Estimates from a network trained on simulations (not simulated directly)

[ML-HSE06 + SOC] interface of CdMgS (75% Cd) with In0.0625Al0.9375As0.9375Sb0.0625 grown on Ge(110) (remark: this method failed a lab check): electron barrier from Cd0.75Mg0.25S into In0.0625Al0.9375As0.9375Sb0.0625 = 0.6 eV
[ML-HSE06 + SOC] interface of In0.3125Al0.25Ga0.4375As with Hg0.0625Cd0.9375S0.75Se0.25 grown on InP(001) (remark: this method failed a lab check): electron barrier from In0.3125Al0.25Ga0.4375As into Hg0.0625Cd0.9375S0.75Se0.25 = -0.4 eV
[ML-HSE06 + SOC] interface of InGaAs (81.25% In) with HgZnTe (6.25% Hg) grown on ZnTe(001) (remark: this method failed a lab check): electron barrier from In0.8125Ga0.1875As into Hg0.0625Zn0.9375Te = 1.4 eV
[ML-HSE06 + SOC] interface of InAlAs (87.5% In) with AlP grown on InP(110) (remark: this method failed a lab check): electron barrier from In0.875Al0.125As into AlP = 0.2 eV